A fitted model's guesses for possibly hypothetical materials.

We ran ML-r2SCAN on YPtSi (P21/c) and found that its interband ε2 (3 eV) is 11. When N2Ru3Sn (Cmmm) is calculated with ML-r2SCAN, the reflectance (dip in reflectance) is 49 %. When Sc3B12Pd2Rh (Fmmm) is calculated with ML-r2SCAN, the density is 5.5 g/cm³. When Na2ZrRu3Pb2F22 (I4/m) is calculated with ML-r2SCAN, the electron Frohlich coupling is 17. We ran ML-r2SCAN+rVV10 on the strontium uranium titanium sulfide SrUTiS6 (C2/c) and found that its formation energy with spin-orbit coupling is -1.7 eV/atom. We ran ML-r2SCAN on CaPt2Zn4 (I4/mmm) and found that its unscreened plasma energy of free electrons is 5.5 eV. We ran ML-r2SCAN on ZrTi6Fe4NiPd3 (Cmcm) and found that its reflectance (650 nm) is 55 %. We ran ML-r2SCAN on η-carbide-type Ti4Co2O and found that its density is 6.1 g/cm³. When MgAs2S2F8 (C2/m) is calculated with ML-r2SCAN+rVV10, the vibrational free energy (1000 K) is -281 meV/atom. We ran ML-r2SCAN+rVV10 shifted to the HSE06 gap on the potassium rubidium tin antimonide KRb4SnSb3 (P21/c) and found that its refractive index at long wavelengths is 2.7. When K2Mn3V2O8(OH)2 (C2/m) is calculated with ML-r2SCAN+U, the distance to the next conduction band of its spin is 0.0 eV. When CoAs4O12 (P-1) is calculated with ML-r2SCAN+U, the distance to the next conduction band of its spin is 0.2 eV.